Machine-learning estimates, not calculations

A nearest-neighbor pair of Zr substituting for Mo and P substituting for S in 2H-MoS2 was studied in surrogate HSE06, where its reaction energy gain for P_S(-1) + Zr_Mo(-2) + 2 h⁺ → P_S–Zr_Mo(-1) equals 0.06 eV.
Within estimated HSE06, Li on Ga's site next to Sr on Ga's site in wurtzite GaN in P63mc is found to have a pair binding energy (Li_Ga(-2) + Sr_Ga(-1) → Li_Ga–Sr_Ga(-3)) of -0.73 eV.
Within ML-estimated HSE06, Hf substituting for Cd paired with Hf on the Cd sublattice at nearest-neighbour distance in zinc-blende CdTe is found to have a binding energy (positive if they attract) (Hf_Cd(+2) + Hf_Cd(+2) → Hf_Cd–Hf_Cd(+4)) of -1.07 eV.
Within estimated HSE06, K on Zr's site next to Mg on Hf's site in HfZrO4 in Pc (an ordered alloy) is found to have a complex binding energy with E_F at the host's own trapped hole's level of 1.21 eV.
Se occupying one Si site and the As-on-Si substitution on neighbouring sites in 3C-SiC in F-43m was studied in surrogate HSE06, where its neutral complex dissociation energy equals -0.02 eV.
Within ML-predicted HSE06, an As atom occupying a S site paired with N in place of one S atom in tungstenite (WS2) in P63/mmc is found to have a binding energy (positive if they attract) (As_S(0) + N_S(0) → As_S–N_S(0)) of 0.43 eV.
Within estimated HSE06, the Ba_Hf-La_Hf complex in monoclinic HfO2 in P21/c is found to have a binding energy (positive if they attract) (Ba_Hf(0) + La_Hf(-1) → Ba_Hf–La_Hf(-1)) of 0.5 eV.
Within surrogate HSE06, F at an interstitial site in the first coordination shell of an extra Be atom between lattice sites in α-Al2O3 in R-3c is found to have a binding energy at E_F = mid-gap of 1.57 eV.
Within ML-predicted HSE06, the Ca_In-Si_In pair in bixbyite In2O3 is found to have a binding energy of the pair in charge state +2 of 0.77 eV.
The nearest-neighbour pair of the F-on-O substitution and the Zr-on-Zn substitution in B4 ZnO was studied in ML-HSE06, where its energy gain upon F_O(+1) + Zr_Zn(+2) + 2 e⁻ → F_O–Zr_Zn(+1) equals -0.73 eV.
A complex of the Ca-on-Zn substitution and Ti on the Ga sublattice at nearest-neighbour separation in InGaZnO4 in P2/m (an ordered alloy) was studied in estimated HSE06, where its energy lowering upon pairing, Ca_Zn(0) + Ti_Ga(+1) → Ca_Zn–Ti_Ga(+1) equals 0.1 eV.
Within estimated HSE06, substitutional Cl on the N site in the first coordination shell of one O atom in place of a host N atom in wurtzite AlN is found to have a binding energy (positive if they attract) (Cl_N(+2) + O_N(+1) → Cl_N–O_N(+3)) of -0.94 eV.